Wherever a method is named below, the value is a machine-learned estimate of what it would give, not a calculation or measurement. Some random noise has been added.

What does surrogate r2SCAN+rVV10 give for the relaxed interfacial work of separation of the interface between Pt (001) and MgO (110) containing 7.4 atoms/nm² of Zr (remark: this method failed a lab check: a work of adhesion's change between two substrates)? 2.63 J/m2.
With the surrogate r²SCAN functional, the interfacial work of separation (both surfaces relaxed, impurity retained by the one that binds it more strongly) for an overlayer of Ir (111) on α-silicon nitride-type Si$_3$N$_4$ (0001) with B at an areal density of 3.9 nm^-2 at the buried interface (remark: not checked against measurements) works out to about 2.5 J/m2.
Density functional theory with surrogate r²SCAN puts the relaxed work of separation (cost per unit area of detaching the film, with the impurity on the more favourable face) for a layer of TiAl (101) on a substrate of Ti-terminated Ti$_5$Si$_3$ (0001) with S at 7.3 atoms per nm² sandwiched between them (remark: not checked against measurements) at 1.56 J/m2.
As for the Au (111)/TiO2-terminated SrTiO$_3$ (001) interface after the addition of F at 9.9 atoms per nm² (remark: not checked against measurements), the separation energy per unit area (after relaxation, impurity kept on the side that minimizes the energy) with surrogate r²SCAN comes out at about 1.1 J/m2.
The relaxed work of separation that surrogate r2SCAN+rVV10 assigns to the Co (0001)/rutile-type TiO$_2$ (100) interface after the addition of Mn at an areal density of 6.2 nm^-2 (remark: this method failed a lab check: a work of adhesion's change between two substrates) is 1.51 J/m2.
We consider the In (101)/β-gallia-type Al$_2$O$_3$ (100) interface after the addition of 1.3e15 atoms/cm² of C (remark: not checked against measurements), for which the surrogate r²SCAN interfacial work of separation (both surfaces relaxed, impurity retained by the one that binds it more strongly) is 0.4 J/m2.
Surrogate r²SCAN | a film of Sn (100) on OsB$_2$ (210) with an amount of O equivalent to 0.83 ML at the interface (remark: not checked against measurements) | work of separation (relaxed, with the impurity staying on whichever surface gives the lower energy) | 1.7 J/m2
The predicted work of separation (relaxed separated slabs minus the joined interface, per unit area, with the impurity on its preferred side) for the Ta (110)/ZrN (001) junction incorporating Zr at 8.6 atoms per nm² (remark: not checked against measurements), using surrogate r²SCAN, is 2.44 J/m2.
As for the CuPd (110)/PtCoO$_2$ (11$\bar{2}$0) boundary decorated with N at an areal density of 8.7 nm^-2 (remark: not checked against measurements), the relaxed work of separation with surrogate r²SCAN comes out at 0.58 J/m2.
The short answer is that the surrogate r²SCAN relaxed separation energy per unit area for RuAl (110) on W-terminated WC (0001) with 4.1e14 atoms/cm² of N between them (remark: not checked against measurements) is 3.51 J/m2.
Entry for the Pd (001)/VB (101) interface after the addition of a sheet density of 7.4e14 Ti atoms per cm² (remark: this method has passed no lab check, and failed one on pairs that react): surrogate r2SCAN+rVV10 work of separation after relaxation = 3.7 J/m2.
Here the relaxed work of separation for Al$_3$Sc (111) on YOF (0001) with 1/3 ML of Cl where the two meet (remark: not checked against measurements) is given by surrogate r²SCAN as 0.2 J/m2.
If surrogate r2SCAN+rVV10 is used for Sc (0001) on bixbyite-type In$_2$O$_3$ (110) with a sheet density of 3.4e14 Cl atoms per cm² between them (remark: this method failed a lab check: a work of adhesion's change between two substrates), the resulting relaxed work of separation (cost per unit area of detaching the film, with the impurity on the more favourable face) is about 5.1 J/m2.
